ML estimates for real and hypothetical materials (not first-principles results)

When ML GaS supported on IrTe₂ is calculated with ML-r2SCAN+rVV10, the unrelaxed work of separation is 0.2 J/m². We ran ML-r2SCAN+U and HSE06 on Lu2Cu6ScIn3O12 [R-3] and found that its electronic permittivity is 4.5. When S vacancy in Li5Cd4In2VS12 [P-4] (in the growth that favours it most) is calculated with ML-r2SCAN with HSE06 band edges (remark: further charges may be stable), the formation energy with Fermi level in mid gap is 1.2 eV. When an amorphous SiO₂/HfO₂ stack with a layer of thulium oxide at a cation areal density of 10.9×10¹⁴ cm⁻² is calculated with ML-r²SCAN (remark: a learned potential made the glass; this method failed a lab check; the HfO2 is largely crystalline), the threshold shift is -0.24 V. We ran ML-r2SCAN+rVV10 on NbP(101) [I4₁md] deposited on Sr₃Ti₂O₇(001) [I4/mmm] (remark: this method failed a lab check) and found that its work of separation is 1.2 J/m². When La₉MgZn₆In₂ [P4̄m2, No. 115] is calculated with ML-r²SCAN, the plasma frequency is 2.6 eV. We ran ML-r²SCAN on ZnIn₂CuSi₆W₂ [C2/m, No. 12] and found that its shear modulus is 76 GPa. When oxygen-site chlorine (Cl_O) in Ba₄Sn₃O₁₀ [I4/mmm, No. 139] is calculated with ML-HSE (remark: further charges may be stable), the transition level above valence band (+1/0) is 3.1 eV. When CrGaFe17Mo3Pt12 [C2] is calculated with ML-r²SCAN, the phonon-limited resistivity at 300 K is 39 μΩ cm. When arsenic-site tin (Sn_As) in ordered GaAs₀.₂₅P₀.₇₅ [P4̄3m, No. 215] is calculated with ML-HSE (remark: further charges may be stable), the transition level above valence band (0/-1) is 0.4 eV. When Ba2TeSe [R-3m] is calculated with ML-HSE, the electronic permittivity is 5.0. We ran ML-r2SCAN+rVV10 on NaTl₂AsCl₆ [R3̄, No. 148] and found that its hole mass is 3.1 m_e. When Ag₂MgSnS₄ [P4̄2m, No. 111] is calculated with ML-HSE06 with spin-orbit coupling where it matters, averaged at 300 K, over all directions, the mean hole mass in HSE06 is 0.9 mₑ. We ran ML-r2SCAN and r2SCAN+rVV10 on Cs2PtCl6 [Fm-3m] and found that its static permittivity is 4.8. We ran ML-DD-RSH-CAM on germanium-site antimony (Sb_Ge) in GeS [Pnma, No. 62] (remark: further charges may be stable) and found that its transition level above valence band (+1/0) is 1.5 eV. We ran ML-HSE on the ordered Hf₄.₅Zr₂.₅GeO₁₆(001) surface [P4̄2m, No. 111] (from the bulk band edges) and found that its ionization energy is 8.8 eV. We ran ML-r²SCAN on the SrMnPF(101) surface [P4/nmm, No. 129] and found that its ionization energy is 3.8 eV. We ran ML-HSE06 with spin–orbit coupling on the junction between InAs and In₀.₃₇₅Al₀.₆₂₅As₀.₆₈₇₅Sb₀.₃₁₂₅, (001) orientation, at the in-plane lattice constant of GaSb (remark: this method failed a lab check) and found that its hole barrier from the first layer into the second is -0.1 eV. When the (112) surface of Ga2SnTe4 [I-4] is calculated with ML-r2SCAN+rVV10, the ionization energy is 5.0 eV. When Sc₆Sn₂Ge [P6̄2m, No. 189] is calculated with ML-r²SCAN, the estimated band gap is 0.0 eV. When ML BiOCl supported on Pt(100) is calculated with ML-r2SCAN+rVV10, the unrelaxed work of separation is 0.6 J/m². We ran ML-r²SCAN on Ac₂Be₂O₅ [C2/c, No. 15] and found that its estimated band gap is 4.9 eV. When amorphous Ge11As5Si10Te64Se10 is calculated with ML-HSE (remark: a learned potential made the glass), the estimated gap without tail states is 1.5 eV. When the Y₁₂Ni₆Pb(100) surface [Im3̄, No. 204] is calculated with ML-r²SCAN, the work function is 3.1 eV.